Crystal  Space group  Case  Theory  Remark  Result
Co(0001)/NiSi(111)  -  -  ML-r2SCAN+rVV10  this method failed a lab check  ideal work of separation (W_sep) 3.75 J m-2
interface of AlAs1−xPx (x = 0.125) with AlAs on AlAs0.875Sb0.125(110)  -  -  ML-HSE06+SOC  this method failed a lab check  valence band offset (AlAs0.875P0.125 relative to AlAs) -0.03 eV
bilayer GeS2  -  -  ML-r2SCAN+rVV10  this method failed a lab check  interfacial work of separation 0.243 J m-2
Cu2HgSiTe3S  Cm  interstitial H  an ML model of the study of a defect (r2SCAN+rVV10, against HSE06's band edges)  further charges may be stable  defect formation enthalpy at mid-gap EF under the growth conditions most favourable to the defect 1.60 eV
interface of GaAs1−xSbx (x = 0.5625) with In0.875Al0.125As0.1875P0.8125 on Zn0.875Cd0.125Se(001)  -  -  ML-HSE06+SOC  this method failed a lab check  valence band offset (GaAs0.4375Sb0.5625 relative to In0.875Al0.125As0.1875P0.8125) 0.95 eV
amorphous As0.3Te0.7  -  -  ML-r2SCAN+rVV10  a learned potential made the glass  elastic modulus 19.0 GPa
Cu(111)/β-silicon nitride-structured Si3N4(10−10)  -  -  ML-r2SCAN+rVV10 with HSE06 band edges  -  n-type Schottky barrier 3.70 eV
Cu3Au(111)/Ca-ended CaTiO3(010)  -  -  ML-r2SCAN+rVV10  this method failed a lab check  ideal work of separation (W_sep) 0.92 J m-2
amorphous Si0.58Al0.33B0.09O0.57N0.82  -  -  ML-r2SCAN+rVV10  a learned potential made the glass  elastic modulus 182 GPa
Ta5Si3/AlN(000-1) Schottky contact  -  -  ML-r2SCAN with HSE06 band edges  this method failed a lab check  n-type Schottky barrier 2.42 eV
ZnAlF5  Immm, orthorhombic  -  ML-HSE06  -  estimated electronic band gap 7.80 eV
amorphous Si51Y49 oxide  -  -  an ML model of a learned potential  -  density 3.81 g/cm³
ordered Hg0.5Mg0.5S(101) surface  I-42d, tetragonal  -  ML-r2SCAN  -  surface energy per unit area 0.53 J m-2
Nb3Al2N(210) surface  P4_132, cubic  -  ML-r2SCAN  -  work function φ 3.90 eV
Hf3Ni2PdAl3  P-62m, hexagonal  -  ML-r2SCAN  -  modulus of rigidity 75 GPa
a-Si0.8B0.2O1.38N0.35/1L WSe2 gate stack  -  -  ML-r2SCAN with hybrid band edges  a learned potential made the glass; this method failed a lab check  conduction band offset (Si0.8B0.2O1.38N0.35 relative to WSe2) 2.22 eV
amorphous SiO2/HfO2 with a mixed-oxide dipole layer (50% In, 50% Mo)  -  -  ML-r2SCAN  a learned potential made the glass; this method failed a lab check; the HfO2 is largely crystalline  threshold voltage shift ΔVth -0.205 V
Sc7B15Pd2Rh3  Pmmn  -  ML-PBEsol+SOC  -  intrinsic resistivity at 300 K 64 uOhm cm
interface of BaxPb1−xZrO3 (x = 0.5) with PbSnxTi1−xO3 (x = 0.5) on SrTiO3(001)  -  -  an ML model of a dielectric-dependent hybrid+SOC  this method failed a lab check  conduction band offset (PbSn0.5Ti0.5O3 relative to Ba0.5Pb0.5ZrO3) -0.70 eV
Sr3Mg6V2O13  Pm, monoclinic  -  ML-r2SCAN+U  -  B0 129 GPa
C12H11N5O6S  P-1, triclinic  -  ML-r2SCAN+rVV10  -  formation energy per atom -0.18 eV per atom
Cu2CdSiSe4  Pmn21  In on Cd's site, in the growth that favours it most  ML-r2SCAN with HSE06 band edges  further charges may be stable  defect formation enthalpy with the Fermi energy at midgap 0.52 eV
rubidium tetrahydridoborate  P4_2/nmc, tetragonal  -  ML-r2SCAN  -  effective hole mass 3.7 m₀
Ti3Pd5 on InAlAs2(001)  -  -  ML-r2SCAN  -  interface energy E_int 0.38 J m-2